Rough figures, taken from calculations and perturbed at random

With approximate hybrid DFT (HSE06), we obtain for an In-for-Hf substitution neighboring a Sc-for-Hf substitution (In_Hf–Sc_Hf) in monoclinic hafnium oxide in P2_1/c, no. 14 (remark: the host may rearrange around In_Hf–Sc_Hf(+1)) a (+1/0) defect level below the bottom of the conduction band of 5.78 eV.